Approximate values from a learned model for possibly hypothetical materials (not calculations):

ML-DFT (r2SCAN) run on orthorhombic SbAsO₃ [P2₁2₁2] finished: formation energy per atom = -1.33 eV atom⁻¹
ML-r2SCAN+rVV10 with HSE06 band edges run on Pnma CaSc2O4(001) on R-3m RbLaSe2(0001) finished: valence band offset (film relative to the substrate) = -3.66 eV
ML-HSEsol run on orthorhombic SrCa₃Ni₂P₄ [Cmc2₁] (remark: without LO-TO splitting) finished: highest optical phonon frequency at Γ = 364 1/cm
ML-r2SCAN+U run on rhombohedral Cd₂GaSbO₆ [R3] (remark: without LO-TO splitting) finished: highest optical phonon frequency at Γ = 700 1/cm
ML-HSE06+SOC run on InAs₁₋ₓPₓ (x = 0.125)/Al₀.₅₆₂₅Ga₀.₄₃₇₅As₀.₄₃₇₅Sb₀.₅₆₂₅ heterostructure, (001) orientation, at the in-plane lattice constant of GaSb (remark: this method failed a lab check) finished: conduction band offset (second layer relative to the first layer) = 1.01 eV
ML-DFT (r2SCAN) run on trigonal TaC₂N₅ [P3m1] finished: predicted bandgap energy = 0.64 eV
ML-DFT (r2SCAN) run on orthorhombic LuSc₇O₁₂ [I2₁2₁2₁] finished: shear modulus G = 83 GPa
an ML model of a dielectric-dependent hybrid+SOC run on β-Al1.5Ga0.5O3/β-Al1.5In0.5O3 on β-Ga2O3(−201) (remark: this method failed a lab check) finished: conduction band offset (second layer relative to the first layer) = -0.21 eV
ML-DFT (r2SCAN) run on glassy germanium-arsenic-selenium-sulfur (17 at.% Ge, 27 at.% As, 30 at.% Se and 26 at.% S) (remark: a learned potential made the glass) finished: zero-frequency dielectric constant = 8.8
ML-r2SCAN+rVV10 with HSE06 band edges run on antimonene monolayer/Ag(111) interface (remark: this method failed a lab check) finished: electron injection barrier = 0.59 eV
ML-DFT (r2SCAN) run on SrSc2Te2 [P21] finished: formation energy per atom = -1.22 eV atom⁻¹
ML-DD-RSH-CAM run on triclinic NdMoO₄H [P1̄], H vacancy (remark: further charges may be stable; 4f levels left out) finished: (1+/0) defect level above the top of the valence band = 1.79 eV
ML-PBEsol+U run on trigonal Hg₂H₃I [P3̄m1] (remark: without LO-TO splitting) finished: highest optical phonon frequency at Γ = 1965 1/cm
ML-HSE06+SOC run on ZnₓCd₁₋ₓTe (x = 0.9375)/InₓAl₁₋ₓAs (x = 0.625) heterostructure, (001) orientation, at the in-plane lattice constant of ZnTe (remark: this method failed a lab check) finished: conduction band offset (second layer relative to the first layer) = -1.03 eV
ML-r2SCAN+rVV10 run on Immm Sr2PdO3(001) on F-43m ZnSe(111)A (remark: this method failed a lab check) finished: ideal work of separation (W_sep) = 0.92 J m⁻²
ML-hybrid DFT (HSE06) run on triclinic Hf₃TiO₈ [P1̄], Nb incorporated on the Hf sublattice (remark: further charges may be stable) finished: (1+/0) defect level above the top of the valence band = 3.65 eV